# A fitted model's guesses for real and hypothetical materials (not first-principles results)

We ran ML-r2SCAN+rVV10 shifted to the HSE06 gap on Ca6N2PCl3 [C2/m] and found that its direct absorption coefficient at 589 nm is 0 per μm.

We ran ML-r2SCAN shifted to the HSE06 gap on Ba2ScAlS5 [Cmc21] and found that its direct absorption coefficient at 589 nm is 0 per μm.

We ran ML-r2SCAN shifted to the HSE06 gap on CsCd(SCN)3 [P21] and found that its direct absorption coefficient at 589 nm is 0 per μm.

We ran ML-r2SCAN shifted to the HSE06 gap + spin-orbit coupling on Ta2Nb3InO11 [#5] and found that its direct absorption coefficient at 589 nm is 12 per μm.